Calculated results with some random noise added

{"formula": "HfO2", "sg": "Pca21", "case": "F atom occupying an O site next to a Ti_Hf substitution", "xc": "approximate HSE06", "binding energy (positive if they attract) (F_O(+1) + Ti_Hf(-2) → F_O–Ti_Hf(-1)) [eV]": 1.1}
{"formula": "bixbyite In2O3", "sg": "Ia-3", "case": "nearest-neighbor pair of an indium vacancy and titanium in place of one indium atom", "xc": "approximate HSE06", "remark": "the host may rearrange around Ti_In–v_In(+2); the host may rearrange around v_In(+1)", "energy gain upon Ti_In(+1) + v_In(+1) → Ti_In–v_In(+2) [eV]": 0.25}